A machine-learned model estimated all of the following values to approximate the stated functional; they are not calculations or measurements. Some random noise has been added.

For the binding energy (separated minus paired, all defects neutral) of Sc2O3 (Ia-3) with Hf substituting for Sc sitting right next to the Zn-on-Sc substitution, ML-HSE06 yields about 4.44 eV.
Checked the ML-r2SCAN dopant segregation energy (positive if the dopant prefers the semiconductor interior to every interface site) for a substitutional Bi atom at the interface of Sb on Ge(001) (remark: an idealized interface) and got -1.6 eV.
Modelling an interface holding F at 6.6 atoms per nm² between Pb(001) and Sn-ended Zr2SnC(0001) (211 MAX structure) (remark: not checked against measurements) with ML-r2SCAN, one finds that the work of separation (relaxed separated slabs minus the joined interface, per unit area, with the impurity on its preferred side) is about 0.5 J/m².
We report the ML-HSE06 complex binding energy (sum of the two neutral formation energies minus that of the neutral pair) for the product of Mn at an interstitial site falling into a vacancy on the O sublattice in InGaZnO4 as 1.2 eV.
In the case of SiGe, ordered as zinc blende (the real alloy is random) containing one Bi atom in place of a host Si atom and Nb at an interstitial site as nearest neighbours (remark: all defects neutral), the pair binding energy from ML-HSE06 is -0.26 eV.
If ML-r2SCAN+rVV10 is used for Rh(111) on orthorhombic perovskite-type LaScO3(001) with 8.6 atoms/nm² of Al trapped beneath the film (remark: this method failed a lab check: a work of adhesion's change between two substrates), the resulting work of separation (relaxed, with the impurity staying on whichever surface gives the lower energy) is about 1.88 J/m².
At the ML-r2SCAN level, the dopant segregation energy for Sn substituting for Si at an interface site in the GdSi2/Si(110) stack (remark: an idealized interface) is about -0.51 eV.
We report the ML-r2SCAN work of separation after relaxation for the Rh(111)/SrHfO3(001) (orthorhombic perovskite structure) stack with 9.6e14 atoms/cm² of Al between the layers (remark: not checked against measurements) as 1.6 J/m2.
Entry for a vacant site bordered by three Ge in substitutional positions in Si (Fd-3m) after capturing one Mn atom in an interstitial position: ML-HSE06 neutral-interstitial binding energy = 3.73 eV.
